Surrogate-model predictions

{"compound": "Ta4AlC3(0001) grown on Nb3Ge(111)", "method": "surrogate r2SCAN+rVV10", "work per unit area to separate the interface into two free surfaces [J/m2]": 3.9}
{"compound": "LiAlGe(110) grown on P2O5(100)", "method": "surrogate r2SCAN+rVV10", "work per unit area to separate the interface into two free surfaces [J/m2]": 0.4}
{"compound": "Pm-3m ThRh3(111) on Pm-3m YPd3(111)", "method": "surrogate r2SCAN+rVV10", "work per unit area to separate the interface into two free surfaces [J/m2]": 3.7}
{"compound": "InGaAs2(001) [zincblende (100)] grown on NaBr(100)", "method": "surrogate r2SCAN+rVV10", "work per unit area to separate the interface into two free surfaces [J/m2]": 0.5}
{"compound": "Fm-3m CrN(100) on Fd-3m ZnGa2O4(100)", "method": "surrogate r2SCAN+rVV10", "work per unit area to separate the interface into two free surfaces [J/m2]": 2.2}
{"compound": "TiRu(111) grown on LaSe(100)", "method": "surrogate r2SCAN+rVV10", "work per unit area to separate the interface into two free surfaces [J/m2]": 2.4}
{"compound": "AuZn(110) grown on ZnPtF6(01-12)", "method": "surrogate r2SCAN+rVV10", "remark": "this method failed a lab check: work of separation", "work per unit area to separate the interface into two free surfaces [J/m2]": 0.9}
{"compound": "MoC(11-20) grown on GaF3(0001)", "method": "surrogate r2SCAN+rVV10", "remark": "this method failed a lab check: work of separation", "work per unit area to separate the interface into two free surfaces [J/m2]": 2.3}
{"compound": "ScAl3(110) grown on La2O2Te(103)", "method": "surrogate r2SCAN+rVV10", "remark": "this method failed a lab check: work of separation", "work per unit area to separate the interface into two free surfaces [J/m2]": 1.1}
{"compound": "Pb(100) grown on GaAs(100)", "method": "surrogate r2SCAN+rVV10", "remark": "this method failed a lab check: work of separation", "work per unit area to separate the interface into two free surfaces [J/m2]": 0.9}
{"compound": "C2/m Sr2Ru3O10(100) on P63/mmc ScAl3C3(0001)", "method": "surrogate r2SCAN+rVV10", "remark": "this method failed a lab check: work of separation", "work per unit area to separate the interface into two free surfaces [J/m2]": 3.4}
{"compound": "I4/m Ti5Te4(110) on P63/mmc Er(0001)", "method": "surrogate r2SCAN+rVV10", "work per unit area to separate the interface into two free surfaces [J/m2]": 1.8}
{"compound": "PtSb(10-10) grown on AgAlSe2(101)", "method": "surrogate r2SCAN+rVV10", "remark": "this method failed a lab check: work of separation", "work per unit area to separate the interface into two free surfaces [J/m2]": 0.6}
{"compound": "I-4 ZnIn2Se4(100) on Fd-3m CoAl2O4(100)", "method": "surrogate r2SCAN+rVV10", "work per unit area to separate the interface into two free surfaces [J/m2]": 1.4}
{"compound": "TiAl3(001) grown on CoS2(100)", "method": "surrogate r2SCAN+rVV10", "work per unit area to separate the interface into two free surfaces [J/m2]": 3.2}
{"compound": "Sr2In2O5(100) grown on InPS4(100)", "method": "surrogate r2SCAN+rVV10", "work per unit area to separate the interface into two free surfaces [J/m2]": 1.2}
{"compound": "SrRuO3(100) grown on TaC(100)", "method": "surrogate r2SCAN+rVV10", "work per unit area to separate the interface into two free surfaces [J/m2]": 2.1}
{"compound": "Ta4N5(001) grown on Zr9S2(001)", "method": "surrogate r2SCAN+rVV10", "work per unit area to separate the interface into two free surfaces [J/m2]": 3.3}
{"compound": "Ag(111) grown on Ti6O(0001)", "method": "surrogate r2SCAN+rVV10", "work per unit area to separate the interface into two free surfaces [J/m2]": 3.5}
{"compound": "Cu2WS4(001) grown on Bi2TeO5(100)", "method": "surrogate r2SCAN+rVV10", "work per unit area to separate the interface into two free surfaces [J/m2]": 0.3}
{"compound": "LaPb3(111) grown on Na2S(111)", "method": "surrogate r2SCAN+rVV10", "remark": "this method failed a lab check: work of separation", "work per unit area to separate the interface into two free surfaces [J/m2]": 0.3}
{"compound": "Fm-3m Co(111) on R-3m Sb2Te2Se(0001)", "method": "surrogate r2SCAN+rVV10", "remark": "this method failed a lab check: work of separation", "work per unit area to separate the interface into two free surfaces [J/m2]": 1.1}
{"compound": "NbP(001) grown on MoSi2(110)", "method": "surrogate r2SCAN+rVV10", "work per unit area to separate the interface into two free surfaces [J/m2]": 4.6}
{"compound": "SmRh(111) grown on ScNiBi(110)", "method": "surrogate r2SCAN+rVV10", "remark": "this method failed a lab check: work of separation", "work per unit area to separate the interface into two free surfaces [J/m2]": 2.5}